Learned estimates of DFT results for possibly hypothetical materials:

Within ML-DFT-HSE06, a vacancy on the O sublattice in monoclinic Bi₇GaSi₈O₂₈ [#5] (remark: further charges may be stable) is found to have a transition level above valence band (+1/0) of 2.8 eV.

Within ML-DD-RSH-CAM, N incorporated on the O sublattice in rhombohedral Sr₃ZnPtO₆ [#167] (remark: further charges may be stable) is found to have a transition level above valence band (+1/0) of 1.7 eV.

Mg incorporated on the Na sublattice in tetragonal RbNaO [#139] was studied in ML-r2SCAN+rVV10 with HSE06 band edges (remark: further charges may be stable), where its transition level above valence band (+1/0) equals 3.2 eV.

Ho on Hg's site in HgGa4As4Se [R3m] was studied in ML-DFT-HSE06 (remark: further charges may be stable; 4f levels left out), where its transition level above valence band (+1/0) equals 1.0 eV.

W incorporated on the Nb sublattice in monoclinic SrNb₂O₆ was studied in ML-DFT-HSE06 (remark: further charges may be stable), where its transition level above valence band (+1/0) equals 4.0 eV.

Within ML-DFT-HSE06, I incorporated on the S sublattice in rhombohedral MoSeS [#160] (remark: further charges may be stable) is found to have a transition level above valence band (+1/0) of 1.1 eV.

Within ML-r2SCAN with HSE06 band edges, a native Be interstitial in orthorhombic Na₂BeO₂ [#69] (remark: further charges may be stable) is found to have a transition level above valence band (+1/0) of 4.3 eV.

An O-on-N antisite in triclinic CdGa₃ON₃ [#1] was studied in ML-r2SCAN with HSE06 band edges (remark: further charges may be stable), where its transition level above valence band (+1/0) equals 2.1 eV.

Within ML-DFT-HSE06, Pm on Zn's site in ZnSiO3 [P-1] (remark: further charges may be stable; 4f levels left out) is found to have a transition level above valence band (+1/0) of 5.0 eV.

F incorporated on the O sublattice in monoclinic V₂O₅ [#11] was studied in ML-DFT-HSE06 (remark: further charges may be stable), where its transition level above valence band (+1/0) equals 2.1 eV.

Within ML-DFT-HSE06, Te on P's site in SrMg2P2 [P-3m1] (remark: further charges may be stable) is found to have a transition level above valence band (+1/0) of 2.1 eV.

Vanadium incorporated on the Mg sublattice in tetragonal Ag₂MgSiTe₄ [#121] was studied in ML-DFT-HSE06 (remark: further charges may be stable), where its transition level above valence band (+1/0) equals 0.1 eV.

Within ML-r2SCAN+rVV10 with HSE06 band edges, a native Cd interstitial in orthorhombic ordered Cd₀.₅Zn₀.₅S [#31] (remark: further charges may be stable) is found to have a transition level above valence band (+1/0) of 2.1 eV.

Within ML-r2SCAN+rVV10 with HSE06 band edges, Se incorporated on the Sb sublattice in tetragonal ordered Mg₀.₂₅Zn₀.₇₅Cd₂Sb₂ [#142] (remark: further charges may be stable) is found to have a transition level above valence band (+1/0) of 0.3 eV.

A S-on-Zn antisite in cubic ordered ZnSe₀.₇₅S₀.₂₅ [#215] was studied in ML-DFT-HSE06 (remark: further charges may be stable), where its transition level above valence band (+1/0) equals 0.4 eV.

Te on Bi's site in AgNiBiS3 [P212121] was studied in ML-DFT-HSE06 (remark: further charges may be stable), where its transition level above valence band (+1/0) equals 0.9 eV.

Within ML-DFT-HSE06, C incorporated on the Ga sublattice in rhombohedral ordered Ga₀.₅Al₀.₅As [#160] (remark: further charges may be stable) is found to have a transition level above valence band (+1/0) of 1.2 eV.

Within ML-DFT-HSE06, a Se-on-F antisite in rhombohedral F₂TeSe₂ [#160] (remark: further charges may be stable) is found to have a transition level above valence band (+1/0) of 0.6 eV.

Within ML-r2SCAN with HSE06 band edges, Al incorporated on the Mg sublattice in triclinic Mg₂V₂O₇ (remark: further charges may be stable) is found to have a transition level above valence band (+1/0) of 3.2 eV.

N on O's site in Mg6TiO8 [Fm-3m] was studied in ML-r2SCAN with HSE06 band edges (remark: further charges may be stable), where its transition level above valence band (+1/0) equals 1.2 eV.

Within ML-DFT-HSE06, a H interstitial in monoclinic SrLa₂MnO₆ [#14] (remark: further charges may be stable) is found to have a transition level above valence band (+1/0) of 2.8 eV.

Within ML-r2SCAN with HSE06 band edges, Br incorporated on the S sublattice in orthorhombic Ir₂S₃ [#60] (remark: further charges may be stable) is found to have a transition level above valence band (+1/0) of 1.7 eV.

Within ML-DD-RSH-CAM, Ti incorporated on the Al sublattice in TiSi2-type RuAl₂ (remark: further charges may be stable) is found to have a transition level above valence band (+1/0) of 0.2 eV.

Within ML-r2SCAN with HSE06 band edges, a H interstitial in triclinic BaMoN₃ [#1] (remark: further charges may be stable) is found to have a transition level above valence band (+1/0) of 1.3 eV.

F incorporated on the O sublattice in triclinic Pb₅Ti₅O₁₄ [#1] was studied in ML-DFT-HSE06 (remark: further charges may be stable), where its transition level above valence band (+1/0) equals 0.9 eV.

Within ML-r2SCAN with HSE06 band edges, F on Se's site in Y2Se3 [Pbcn] (remark: further charges may be stable) is found to have a transition level above valence band (+1/0) of 2.3 eV.

Cl incorporated on the O sublattice in rhombohedral Si₅O(PO₄)₆ [#148] was studied in ML-r2SCAN with HSE06 band edges (remark: further charges may be stable), where its transition level above valence band (+1/0) equals 4.8 eV.

Cu incorporated on the Mg sublattice in monoclinic ordered Mg₀.₅Cd₀.₅Te₀.₂₅Se₀.₇₅ [#5] was studied in ML-DD-RSH-CAM (remark: further charges may be stable), where its transition level above valence band (+1/0) equals 0.4 eV.

C incorporated on the O sublattice in trigonal AlPO₄ [#152] was studied in ML-DFT-HSE06 (remark: further charges may be stable), where its transition level above valence band (+1/0) equals 3.0 eV.

Interstitial H in Hg3ZnS4 [P-43m] was studied in ML-DFT-HSE06 (remark: further charges may be stable), where its transition level above valence band (+1/0) equals 1.0 eV.

Sb on Ge's site in GeS2 [I41/acd] was studied in ML-DFT-HSE06 (remark: further charges may be stable), where its transition level above valence band (+1/0) equals 1.8 eV.

Within ML-r2SCAN with HSE06 band edges, Te incorporated on the Sb sublattice in orthorhombic SbO(PO₄) [#19] (remark: further charges may be stable) is found to have a transition level above valence band (+1/0) of 3.4 eV.